Surrogate-model predictions

[ML-r²SCAN+rVV10] InTe(110) [Fm-3m] on top of Ti₂InN(0001) [P6₃/mmc]: work per unit area to separate the interface into two free surfaces = 2.73 J m⁻²
[ML-r²SCAN+rVV10] CaNb₂O₄(010) [Pbcm] on top of LaInO₃(110) [Pnma]: work per unit area to separate the interface into two free surfaces = 2.05 J m⁻²
[ML-r²SCAN+rVV10] YCo₅(0001) [P6/mmm] on top of HfSe₂(0001) [P-3m1] (remark: this method failed a lab check: work of separation): work per unit area to separate the interface into two free surfaces = 1.41 J m⁻²
[ML-r²SCAN+rVV10] FeCo(110) [Pm-3m] on top of AgCoO₂(10-10) [P6₃/mmc] (remark: this method failed a lab check: work of separation): work per unit area to separate the interface into two free surfaces = 2.37 J m⁻²
[ML-r²SCAN+rVV10] Gd₃BiO₃(001) [C2/m] on top of SrZnO₂(001) [Pnma]: work per unit area to separate the interface into two free surfaces = 1.28 J m⁻²
[ML-r²SCAN+rVV10] P63/mmc Tm(10-11) on Pm-3m LaSn3(110): work per unit area to separate the interface into two free surfaces = 2.53 J m⁻²
[ML-r²SCAN+rVV10] K₂S(110) [Fm-3m] on top of SnF₃(110) [Fm-3m]: work per unit area to separate the interface into two free surfaces = 0.78 J m⁻²
[ML-r²SCAN+rVV10] Ni(001) on top of C54-type TiSi₂(010) (remark: this method has passed no lab check, and failed one on pairs that react): reversible work per unit area to separate the interface into two free surfaces = 4.87 J m⁻²
[ML-r²SCAN+rVV10] Nb₄N₅(100) [I4/m] on top of TaRu(110) [P4/mmm]: work per unit area to separate the interface into two free surfaces = 3.7 J m⁻²
[ML-r²SCAN+rVV10] Pt(111) on top of MoN(10−11) (remark: this method has passed no lab check, and failed one on pairs that react): reversible work per unit area to separate the interface into two free surfaces = 3.68 J m⁻²
[ML-r²SCAN+rVV10] HfTe₂(0001) [P-3m1] on top of Bi(01-15) [R-3m]: work per unit area to separate the interface into two free surfaces = 0.28 J m⁻²
[ML-r²SCAN+rVV10] Ni(001) on top of Mg-terminated MgB₂(0001) (remark: this method has passed no lab check, and failed one on pairs that react): reversible work per unit area to separate the interface into two free surfaces = 3.54 J m⁻²
[ML-r²SCAN+rVV10] YGe₃(010) [Cmcm] on top of PdP₂O₆(210) [Pmna] (remark: this method failed a lab check: work of separation): work per unit area to separate the interface into two free surfaces = 3.29 J m⁻²
[ML-r²SCAN+rVV10] Ru₅Si₃(100) [Pbam] on top of CuAl(10-1) [C2/m]: work per unit area to separate the interface into two free surfaces = 4.27 J m⁻²
[ML-r²SCAN+rVV10] Nb(110) on top of OsB₂(210) (remark: this method has passed no lab check, and failed one on pairs that react): reversible work per unit area to separate the interface into two free surfaces = 4.56 J m⁻²
[ML-r²SCAN+rVV10] MnPt(110) [P4/mmm] on top of Zr₅Te₆(10-10) [P-3m1]: work per unit area to separate the interface into two free surfaces = 2 J m⁻²
[ML-r²SCAN+rVV10] F-43m CdS(110) on Pca21 ZrO2(110): work per unit area to separate the interface into two free surfaces = 0.94 J m⁻²
[ML-r²SCAN+rVV10] Pt(111) on top of RhSi(001) (remark: this method has passed no lab check, and failed one on pairs that react): reversible work per unit area to separate the interface into two free surfaces = 3.5 J m⁻²
[ML-r²SCAN+rVV10] Fm-3m Ni(110) on I-42d CuInTe2(110) (remark: this method failed a lab check: work of separation): work per unit area to separate the interface into two free surfaces = 2.35 J m⁻²
[ML-r²SCAN+rVV10] Nb₃Sn(111) [Pm-3n] on top of MgI₂(0001) [P-3m1] (remark: this method failed a lab check: work of separation): work per unit area to separate the interface into two free surfaces = 0.61 J m⁻²
[ML-r²SCAN+rVV10] Fm-3m Cu(110) on Fddd TiSi2(111): work per unit area to separate the interface into two free surfaces = 2.8 J m⁻²
[ML-r²SCAN+rVV10] Ni(111) [Fm-3m] on top of KCl(100) [Fm-3m] (remark: this method failed a lab check: work of separation): work per unit area to separate the interface into two free surfaces = 0.39 J m⁻²
[ML-r²SCAN+rVV10] AgBr(111) [Fm-3m] on top of PrOI(001) [P4/nmm]: work per unit area to separate the interface into two free surfaces = 0.27 J m⁻²
[ML-r²SCAN+rVV10] NbAu₂(10-10) [P6/mmm] on top of WSi₂(001) [I4/mmm]: work per unit area to separate the interface into two free surfaces = 4.41 J m⁻²
[ML-r²SCAN+rVV10] TaSb₂(10-1) [C2/m] on top of Fe₂O₃(01-12) [R-3c] (remark: this method failed a lab check: work of separation): work per unit area to separate the interface into two free surfaces = 0.68 J m⁻²
[ML-r²SCAN+rVV10] LuRh₂(100) [Fd-3m] on top of PrCd(100) [Pm-3m]: work per unit area to separate the interface into two free surfaces = 3.75 J m⁻²
[ML-r²SCAN+rVV10] Ir(111) on BeO(11−20) (wurtzite structure) (remark: this method failed a lab check: a work of adhesion's change between two substrates): reversible work per unit area to separate the interface into two free surfaces = 0.84 J m⁻²
[ML-r²SCAN+rVV10] CsCuO(110) [Cmcm] on top of Ca₂ZnN₂(001) [I4/mmm]: work per unit area to separate the interface into two free surfaces = 0.3 J m⁻²
[ML-r²SCAN+rVV10] P42/mnm IrO2(110) on Cmc21 WP2(021): work per unit area to separate the interface into two free surfaces = 2.21 J m⁻²
[ML-r²SCAN+rVV10] RuAl(100) [Pm-3m] on top of Ta₂C(10-10) [P-3m1]: work per unit area to separate the interface into two free surfaces = 7.09 J m⁻²
[ML-r²SCAN+rVV10] MgBr₂(0001) [P-3m1] on top of Cs₂SnCl₆(111) [Fm-3m]: work per unit area to separate the interface into two free surfaces = 0.22 J m⁻²
[ML-r²SCAN+rVV10] Cr₅B₃(001) [I4/mcm] on top of Gd₃NbO₇(010) [Cmcm] (remark: this method failed a lab check: work of separation): work per unit area to separate the interface into two free surfaces = 1.89 J m⁻²